{"compound": "Ba3MoP4", "space_group": "Pbca", "system": "(100) surface", "method": "ML-r2SCAN", "ionisation energy [eV]": 3.39}
{"compound": "B₄N", "space_group": "Cm, #8", "system": "boron–nitrogen anti-site defect pair, charge: 0", "method": "ML-r2SCAN", "formation energy of a pair of neighbouring anti-site defects [eV]": 2.18}
{"compound": "Hf₁₅TaO₃₂", "space_group": "P1, #1", "method": "ML-HSE06", "estimated bandgap energy [eV]": 1.67}
{"compound": "amorphous TiO₂–PbO–WO₃ (70 mol% TiO₂, 20 mol% PbO, 10 mol% WO₃)", "method": "ML-r2SCAN", "remark": "a learned potential made the glass", "ε(0)": 28.7}
{"compound": "C₁₈H₂₂N₈O₂S₂", "space_group": "P1̄, #2", "method": "ML-HSE06", "estimated bandgap energy [eV]": 3.63}
{"compound": "SrTiCu₂HgSb₂Te₈", "space_group": "P1̄, #2", "system": "(210) surface plane", "method": "ML-r2SCAN", "ionisation energy [eV]": 4.88}
{"compound": "crystalline RuW deposited on a-ZrO₂", "method": "ML-r2SCAN", "remark": "a learned potential made the glass", "work per unit area to separate the interface without relaxation [J/m2]": 2.91}
{"compound": "F-43m TiPtGe(110) on P63/mmc WS2(0001)", "method": "ML-r²SCAN+rVV10 with HSE06 band edges", "valence-band edge of the film above that of the substrate [eV]": 0.55}